Yb (100)/InGaP2 (112) [zincblende (110)] / ML-r²SCAN+rVV10 with HSE06 band edges (remark: this method failed a lab check) / Schottky barrier to the conduction band: 0.81 eV
NiGe (101)/SrO (100), fit 2 / ML-r²SCAN+rVV10 with HSE06 band edges (remark: this method failed a lab check) / Schottky barrier to the conduction band: 2.02 eV
Cu3Au (100)/Cu2CdSiTe4 (001) / ML-r²SCAN+rVV10 with HSE06 band edges (remark: this method failed a lab check) / Schottky barrier to the conduction band: 0.50 eV
IrO2 (100)/BaF2 (111) / ML-r²SCAN+rVV10 with HSE06 band edges (remark: this method failed a lab check) / Schottky barrier to the conduction band: 3.81 eV